Estimates for ideal, clean interfaces

With ML-predicted r2SCAN+rVV10, we obtain for cubic Ba$_2$MgWO$_6$(111) covered by hexagonal NdGa$_2$(0001) (remark: this method failed a lab check: work of separation) a work of separation of 1.9 J/m².
With ML-predicted r2SCAN+rVV10, we obtain for Im-3m Cr(110) on P63/mmc Ti(0001) a work of separation of 4.12 J/m².
Calculations on P42/mnm IrO2(100) on F-43m BP(110) with ML-predicted r2SCAN+rVV10 (remark: this method failed a lab check: work of separation) yield a work of separation of 5.66 J/m².
With ML-predicted r2SCAN+rVV10, we obtain for TiAl(101) bonded to NbC(001) (remark: this method has passed no lab check, and failed one on pairs that react) a work of separation of 2.8 J/m².
Calculations on Cu(111) bonded to C49-structured TiSi$_2$(001) with ML-predicted r2SCAN+rVV10 (remark: this method has passed no lab check, and failed one on pairs that react) yield a work of separation of 2.96 J/m².
Calculations on fcc Ag(100) covered by cubic V$_3$Ge(100) with ML-predicted r2SCAN+rVV10 yield a work of separation of 2.36 J/m².
Calculations on tetragonal Nb$_4$O$_5$(201) covered by orthorhombic AuSn$_4$(001) with ML-predicted r2SCAN+rVV10 yield a work of separation of 1.22 J/m².
Calculations on C2/m TaSb2(20-1) on Fm-3m KCl(100) with ML-predicted r2SCAN+rVV10 (remark: this method failed a lab check: work of separation) yield a work of separation of 0.22 J/m².
With ML-predicted r2SCAN+rVV10, we obtain for Re(0001) bonded to Re-terminated ReB$_2$(0001) (remark: this method has passed no lab check, and failed one on pairs that react) a work of separation of 5.9 J/m².
With ML-predicted r2SCAN+rVV10, we obtain for orthorhombic BeSiN$_2$(100) covered by wurtzite-derived Mg$_2$PN$_3$(100) a work of separation of 2.27 J/m².
With ML-predicted r2SCAN+rVV10, we obtain for cubic MgPd(110) covered by cubic V$_3$Ge(111) a work of separation of 2.79 J/m².
Calculations on W(110) bonded to IrO$_2$(101) with ML-predicted r2SCAN+rVV10 (remark: this method has passed no lab check, and failed one on pairs that react) yield a work of separation of 5.03 J/m².
With ML-predicted r2SCAN+rVV10, we obtain for hexagonal HfB$_2$(11$\bar{2}$0) covered by cubic Ir(110) a work of separation of 4.99 J/m².
Calculations on cubic Ar(100) covered by TaN(11$\bar{2}$0) (P$\bar{6}$m2) with ML-predicted r2SCAN+rVV10 (remark: this method failed a lab check: work of separation) yield a work of separation of 0.18 J/m².
With ML-predicted r2SCAN+rVV10, we obtain for Im-3m Li(100) on P41212 Ti5Si4(101) a work of separation of 2.07 J/m².
Calculations on hexagonal SrPd$_5$(10$\bar{1}$0) covered by β′-TaRu(101) with ML-predicted r2SCAN+rVV10 yield a work of separation of 4.41 J/m².
Calculations on tetragonal BaTe$_3$(001) covered by L12 ThRh$_3$(100) with ML-predicted r2SCAN+rVV10 (remark: this method failed a lab check: work of separation) yield a work of separation of 2.76 J/m².
With ML-predicted r2SCAN+rVV10, we obtain for ferroelectric orthorhombic HfO$_2$(100) covered by B20 PdGa(100) (remark: this method failed a lab check: work of separation) a work of separation of 1.19 J/m².
Calculations on hexagonal ScB$_2$(0001) covered by cubic ScB$_{12}$(111) with ML-predicted r2SCAN+rVV10 yield a work of separation of 7.26 J/m².
With ML-predicted r2SCAN+rVV10, we obtain for cubic PrB$_6$(111) covered by cubic VH$_2$(111) a work of separation of 2.23 J/m².
With ML-predicted r2SCAN+rVV10, we obtain for orthorhombic BiInO$_3$(100) covered by rhombohedral BaTiO$_3$(11$\bar{2}$0) a work of separation of 2.34 J/m².
Calculations on orthorhombic FeP$_2$(010) covered by 4H SiC(11$\bar{2}$0) with ML-predicted r2SCAN+rVV10 yield a work of separation of 3.07 J/m².
Calculations on cubic Li$_2$Te(111) covered by cubic Co$_2$MnSi(111) with ML-predicted r2SCAN+rVV10 (remark: this method failed a lab check: work of separation) yield a work of separation of 1.25 J/m².
With ML-predicted r2SCAN+rVV10, we obtain for trigonal TiS$_2$(0001) covered by rock-salt NdTe(100) (remark: this method failed a lab check: work of separation) a work of separation of 1.24 J/m².